We used a machine-learned model to estimate what the named method would give for every value below; these are not calculations or measurements. Some random noise has been added.

For the vacancy-dopant cluster Al3V in elemental silicon-I with an interstitial Hf atom attached (remark: all defects neutral), we find the estimated HSE06 hybrid DFT interstitial trapping energy to be about 1.5 eV.
With estimated HSE06 hybrid DFT, the binding energy (positive if they attract) (between neutral defects) for a hydrogen interstitial complexed with a substitutional copper dopant in diamond-cubic germanium (Fd-3m) is 1.2 eV.
In this work, the E_bind (neutral pair from neutral constituents, positive if bound) for the Ag-Br pair (Agᵢ–Br_{Si}) in silicon at the estimated HSE06 hybrid DFT level is 1.4 eV.
Question: For a defect pair of an interstitial vanadium atom and an interstitial chlorine atom in Si-I, what is the binding energy (positive if they attract) (between neutral defects) in estimated HSE06 hybrid DFT? Answer: 0.3 eV.
The value we adopt for the estimated HSE06 hybrid DFT binding energy (positive if they attract) (between neutral defects) of the tungsten–ruthenium complex (W<sub>Ge</sub>–Ru<sub>Ge</sub>) in zinc-blende SiGe (compositionally ordered alloy) is 0.2 eV.
Using estimated HSE06 hybrid DFT, we find that the total vacancy-dopant binding energy for a monovacancy with one Mg and two Zn substituted in its first shell in diamond-cubic Ge (Fd-3m) (remark: all defects neutral) is 3.32 eV.
Result for Ba on Si's site next to Nb on Si's site in diamond cubic Si (Fd-3m), estimated HSE06 hybrid DFT level, binding energy of the complex for neutral defects (> 0 is attractive): 3.4 eV.
The table lists the estimated HSE06 hybrid DFT binding energy (positive if they attract) (between neutral defects) for a defect pair of a substitutional carbon impurity and a substitutional platinum impurity in Si (elemental silicon) as 0.09 eV.
The estimated HSE06 hybrid DFT number for the binding energy (neutral defects, energy cost of separating the pair) of the silver–sodium complex (Ag_{i}–Na_{Ge}) in germanium is 2.80 eV.
The short answer is that the estimated HSE06 hybrid DFT binding energy (neutral pair from neutral constituents, positive = bound) for Fe_Si–C_i in Si (silicon) is 2.5 eV.
In this work, the E_bind for neutral defects (positive = bound) for a defect pair of a substitutional Sb dopant and a substitutional Li dopant in germanium at the estimated HSE06 hybrid DFT level is about 1.95 eV.
The estimated HSE06 hybrid DFT result for the stepwise interstitial binding energy of the defect in Ge made by adding an extra F atom between lattice sites to the SV cluster (remark: all defects neutral) is 2.00 eV.
Modelling the defect in Ge made by adding a single Cu interstitial to the dopant-decorated vacancy Be2V (remark: all defects neutral) with estimated HSE06 hybrid DFT, one finds that the binding energy of the added interstitial is 2.4 eV.
Estimated HSE06 hybrid DFT | Ru on Si's site next to Sb on Si's site in diamond cubic Si (Fd-3m) | binding energy (positive if they attract) (between neutral defects) | about 1.7 eV
